ML-HSE gives MgZnS2 [P63mc] a high-frequency dielectric constant of 4.44.